Estimates, from a fitted model

For each compound: ML-estimated refractive index n; ML-estimated energy gap [electron volts]; ML-estimated shear modulus [GPa]; ML-estimated volume per atom [Å³]; ML-estimated hardness [GPa]
RbGeCo3O7: 2.08 1.81 43 12.62 8.3
Cd3Bi2Te6: 4.93 0.52 17 31.9 0.78
LaV2BiSe8: 3.66 0.62 18 24.9 2.01
Rb2Cr3Ni2O12: 1.95 1.57 21 15.39 4.16
RbSrF3: 1.39 10.25 22 20.1 0.87
Ca3CoPdS6: 2.57 1.08 28 20.5 3.39
FeSn2S2N2: 2.92 1.22 41 17.28 5.0
Mg4C4SeO11: 1.72 5.28 47 10.73 3.92
Li2CaSiS2O10: 1.58 8.15 37 11.43 3.93
Li2LaO15N5: 1.61 4.93 12 12.26 1.20
CsNdAs2O7: 1.71 4.76 25 16.92 4.10
Cd0.9362Pb0.0598S0.976I0.028: 2.43 2.43 17 25.0 1.25
Ga0.85In0.15Sb: 4.07 0.57 31 29.4 3.87
Te4N2O13: 1.98 3.09 20 14.64 3.39
(NH4)2PbI6: 2.18 1.69 5.3 22.3 0.82
CoTlSO6: 1.93 2.39 29 12.58 4.29